Estimated by a model fitted to DFT

{"compound": "monoclinic HfO2", "system": "complex of the F-on-O substitution and one Mn atom in an interstitial position at nearest-neighbour separation", "method": "ML-HSE06", "stabilization energy of the pair in F_O(0) + Mn_i(-1) → F_O–Mn_i(-1) [eV]": 0.71}
{"compound": "sapphire (Al2O3)", "system": "complex of a Be_Al substitution and Cl on the O site", "method": "ML-estimated HSE06", "fixed-charge binding energy for Be_Al(0) + Cl_O(+1) → Be_Al–Cl_O(+1) [eV]": 1.2}